Machine-learning estimates, not calculations

AlGaAs2 (100) [zincblende (110)] on LaTaO4 (100) by ML-estimated r²SCAN+rVV10 -> work of separation 1.25 J/m²
MgPd (100) on ZnCl2 (110) by ML-estimated r²SCAN+rVV10 (remark: this method failed a lab check: work of separation) -> work of separation 1.03 J/m²
La2BiO2 (101) on Ta (110) by ML-estimated r²SCAN+rVV10 -> work of separation 2.4 J/m²
I4/m Ti5Te4(100) on Cmcm TlI(010) by ML-estimated r²SCAN+rVV10 (remark: this method failed a lab check: work of separation) -> work of separation 0.25 J/m²
Ni3Si (110) on BaPd (010) by ML-estimated r²SCAN+rVV10 -> work of separation 2.07 J/m²
Nb3Au (111) on hexagonal ZnS (0001)A by ML-estimated r²SCAN+rVV10 (remark: this method failed a lab check: work of separation) -> work of separation 2.63 J/m²
Si (100) on La2TiO5 (100) by ML-estimated r²SCAN+rVV10 -> work of separation 2.19 J/m²
PrH2 (110) on cubic La2O3 (110) by ML-estimated r²SCAN+rVV10 (remark: this method failed a lab check: work of separation) -> work of separation 1.57 J/m²
fcc Co (111) on LiPb (10-11) by ML-estimated r²SCAN+rVV10 -> work of separation 2.05 J/m²
YB4 (100) on SnF4 (001) by ML-estimated r²SCAN+rVV10 (remark: this method failed a lab check: work of separation) -> work of separation 2.13 J/m²
BaAgP (0001) on PbSe (111) by ML-estimated r²SCAN+rVV10 -> work of separation 1.67 J/m²
NbGe2 (10-10) on NdN (100) by ML-estimated r²SCAN+rVV10 (remark: this method failed a lab check: work of separation) -> work of separation 1.8 J/m²
TiN(001) on Na2O(110) (antifluorite structure) by ML-estimated r²SCAN+rVV10 (remark: this method failed a lab check: a work of adhesion's change between two substrates) -> work of separation 1.14 J/m²
Sb2S3 (101) on K2Pt (110) by ML-estimated r²SCAN+rVV10 -> work of separation 0.99 J/m²
P63/mmc Pt2B(0001) on Fd-3m Si(100) by ML-estimated r²SCAN+rVV10 (remark: this method failed a lab check: work of separation) -> work of separation 3.42 J/m²
NaBr (100) on SrZn2As2 (10-11) by ML-estimated r²SCAN+rVV10 -> work of separation 0.44 J/m²